# Neural-network predictions for real and hypothetical materials

With ML-r2SCANh, we obtain for La$_{3}$CoO$_{6}$ (Cmc2$_{1}$) an ε$_{s}$ of 18.5.

Calculations on K$_{4}$Os$_{2}$OCl$_{10}$ (I4/mmm) with ML-r2SCAN and r2SCAN+rVV10 yield an optical permittivity ε$_{opt}$ of 4.50.